Neural-network predictions for known or invented materials (not calculations)

With ML-r²SCAN+SOC, we obtain for Br4Cl6Cs5ISn3 (space group Pmmn, No. 59) a valence-band spin splitting of 0.00 meV. Calculations on the Nb-Mo-Tc compound NbMo2Tc (space group Fm-3m, No. 225) with ML-r²SCAN yield a density of states at the Fermi level of 0.445 per eV per atom. With ML-r²SCAN, we obtain for RuP4 (space group C2/c) a single-crystal elastic constant C33 of 324 GPa. With ML-r²SCAN, we obtain for the Ca-Pd-Ga-Al compound Ca2PdGa4Al3 (space group P-4m2, No. 115) a characteristic Debye temperature Θ of 310 K. Calculations on AsCa2InSb (space group Amm2, No. 38) with ML-r²SCAN+rVV10 yield an imaginary part of the interband dielectric function at 1.5 eV of 10.8. With ML-r²SCAN, we obtain for V2O5 (vanadium oxide) (space group C2/c, No. 15) an electronic zero-frequency reflectivity R(0) of 0.235. With ML-r²SCAN, we obtain for NdAl3(GaO3)4 (space group R32) a maximum longitudinal piezoelectric coefficient d_33* of 3.2 pC/N. Calculations on the Nb-Mn-Co compound NbMnCo (space group Imma, No. 74) with ML-r²SCAN yield an absorptance averaged over the solar spectrum in the opaque limit of 37.8 %.